Values estimated by a neural network for possibly hypothetical materials (not calculations).

hexagonal Ti3Fe2CuSn3 in P-62m, #189 / ML-r²SCAN / energy by which FM order is favored over the best competing order: -45 meV per magnetic atom